Approximate values from a learned model for materials that may not exist (not first-principles results).

[ML-r2SCAN] Ga3LaCaOS6(010) surface in P21: VBM depth below vacuum = 6.00 eV
[ML-r2SCAN] Ba4TaCr2SbO12 in Pnnm, (221) surface: VBM depth below vacuum = 3.90 eV
[ML-r2SCAN] ZrZnCs2Te4(001) surface in Fddd: VBM depth below vacuum = 4.62 eV
[ML-r2SCAN+rVV10] AuMgYO3(11-2) surface in P21/c: VBM depth below vacuum = 5.02 eV